Estimates, from a fitted model

Columns: ML-estimated band gap [electron volts]; ML-estimated temperature of fusion [K]; ML-estimated heat of formation [eV/at.]; ML-estimated bulk modulus [GPa]; ML-estimated shear modulus [gigapascals]
C1 F2 La2 O4 Y1 is 4.32 1900 -3.54 105 45.0
Na1 P2 Se6 Yb1 is 1.33 1000 -0.84 31.0 13.4
Zn0.01Pt16.99S15 is 1.10 1600 -0.42 139 40.2
Na2SiSe3 is 2.84 860 -1.03 23.5 10.2
Ir1 O3 Rb2 is 0.54 1200 -1.33 46.8 19.8
Zn0.1Be0.9O is 8.28 1900 -2.98 199 123
GaAsSSe3 is 2.02 830 -0.38 23.6 14.0
As4 Br6 Hg6 Te1 is 1.97 600 -0.38 24.2 10.8
N6 S1 Si3 Zr2 is 3.23 2100 -1.44 147 83
As1 Lu1 O1 Zn1 is 1.79 1900 -1.93 96 42.3
Br4 I2 Na2 Te1 is 1.85 650 -0.90 14.5 6.1
Ge1 Mg1 S4 Sr1 (P21/m, monoclinic) is 3.29 1300 -1.42 41.3 22.3
Se5 Tb2 is 0.88 1500 -1.51 60 30.7
Ni0.95Mn0.05O is 3.67 2000 -1.29 191 90
Sn1.714In0.01H2.447I is 2.39 370 -0.03 12.3 6.9
Li2 Ni1 O6 Os1 is 0.89 1100 -1.52 105 53
La2Mo2PbSe3O17 is 3.40 1200 -1.95 59 26.3
Al1 Cu1 O1 Te1 is 1.62 1300 -1.28 66 26.6
MgAl1.2La0.8O4 is 5.96 2000 -3.47 162 99
Fe1 Ge1 Se3 is 1.25 1000 -0.39 37.1 19.6
Ba2 Ge1 Mg1 Mo1 O8 is 3.51 1600 -2.69 78 38.1
Sn0.01TeGe0.99 is 0.65 880 -0.23 36.1 19.9
Eu1 Ge2 K1 S6 is 1.86 1100 -1.11 28.0 14.1
Ba1.764H2.529I0.8Br0.2 is 3.05 1100 -1.12 26.2 17.1